Compound, Functional, Interface energy [J/m²]
PdTe/AlP(001), ML-r2SCAN, 0.68
TiB/BeTe(001), ML-r2SCAN, 1.41
ZrRuSi/AlN(000-1), ML-r2SCAN, 2.05
ZrVSi on BP(110), ML-r2SCAN, 0.99
YCu2/AlGaAs2(110), ML-r2SCAN, -0.61
HfN on AlGaN2(10-10), ML-r2SCAN, -0.03
LaSi2/Ge(001), ML-r2SCAN, 0.04
ScGa/Ga2AsP(001), ML-r2SCAN, -0.40
Ho/c-BN(110), ML-r2SCAN, 0.90
CaSi2 on 3C-SiC(110), ML-r2SCAN, 1.82
Y5Sn3 on InP(110), ML-r2SCAN, -1.19
PtGe/In2AsP(110), ML-r2SCAN, 0.58
YS/CdZnTe2(001), ML-r2SCAN, -0.22
"TiNiGa on Si(001), with segregated Cl", ML-r2SCAN, 0.51
RuGa on GaP(001), ML-r2SCAN, 0.79
YIr/CdSe(0001), ML-r2SCAN, -0.82
ScPt/GaN(10-10), ML-r2SCAN, -0.13
Ni3Sn4/CdZnTe2(001), ML-r2SCAN, 0.80
ScAs/diamond(110), ML-r2SCAN, 4.23
Au5Sn/GaSb(110), ML-r2SCAN, 0.24
ZrSi/GaAs(110), ML-r2SCAN, 0.57
Hf2Pd on CdZnTe2(110), ML-r2SCAN, 0.50
HfGe/3C-SiC(001), ML-r2SCAN, 2.00
VGe2 on Ge(111), ML-r2SCAN, 1.22
Pd3B/InGaP2(001), ML-r2SCAN, 0.26
Zr3In/Ga2AsP(110), ML-r2SCAN, -0.51
ZrZn on GaN(0001), ML-r2SCAN, -0.01
ScZn/AlGaSb2(001), ML-r2SCAN, -0.09
Ni3Sn4/BeTe(001), ML-r2SCAN, 0.87
Ta5B6 on 3C-SiC(001), ML-r2SCAN, 2.11
LaSi2/AlGaSb2(110), ML-r2SCAN, 0.02
NiGa on InGaAs2(001), ML-r2SCAN, 0.95